These calculated values have been blurred a little, so none is exact

1. monoclinic HfO2, Ca interstitial in the +2 charge state: approximate r2SCAN migration barrier (within the (-1 0 2) plane) 2.36 eV
2. MoS2, Cu_int^+1, bulk 2H: approximate r2SCAN kinetic barrier to long-range diffusion (within the (0 0 1) plane) 0.52 eV
3. bcc Ta, Cu(Ta) diffusing via V(Ta): approximate r2SCAN hopping barrier for long-range diffusion (in all three dimensions) 0.99 eV
4. α-Al2O3 (space group R-3c), complex of Ge in place of one Al atom and an O interstitial: approximate HSE06 binding energy associated with Ge_Al(+1) + O_i(-2) → Ge_Al–O_i(-1) 0.87 eV
5. BAs (space group F-43m), selenium migration by the vacancy mechanism, zinc-blende, on As's site, paired with a vacancy of As, charge 0: approximate r2SCAN (remark: In r2SCAN the search met a form with two or more host atoms on other elements' sites, 4.9 eV under the path's top; The r2SCAN search in 64 sites also met a path whose top is at only about 6.1 eV; The program warned of unstable_filling at the lowest form or on the highest hop, so an electronic state may not be the lowest; At the highest saddle the closed shell isn't the lowest electronic state) migration enthalpy (in all three dimensions) 6.91 eV
6. quartz-type GeO2, first-neighbour pair formed by N occupying one O site and Y substituting for Ge: approximate HSE06 (remark: N_O–Y_Ge can rearrange into a lower defect; Y_Ge can rearrange into a lower defect) charge-conserving binding energy for N_O(0) + Y_Ge(-1) → N_O–Y_Ge(-1) -0.11 eV
7. Y2O3 (space group Ia-3), migration of interstitial Ti, bixbyite, charge +4: approximate r2SCAN (remark: r2SCAN's barrier changed by -0.51 eV from the smaller supercell to the larger, so it may not be converged in the cell's size) activation energy for migration (in all three dimensions) 1.74 eV
8. YF3, interstitially diffusing B with charge +3, orthorhombic: approximate r2SCAN migration barrier (along [0 1 0]) 1.18 eV